Estimates for ideal, clean interfaces

Task: estimate the surrogate r2SCAN+rVV10 result for fcc Al (111) on top of cubic ErAuSn (110) (remark: this method failed a lab check: work of separation).
Answer: work of separation 2 J m⁻²

Task: estimate the surrogate r2SCAN+rVV10 result for Pm-3m SrHg(100) on R-3 NaBiO3(0001) (remark: this method failed a lab check: work of separation).
Answer: work of separation 3.9 J m⁻²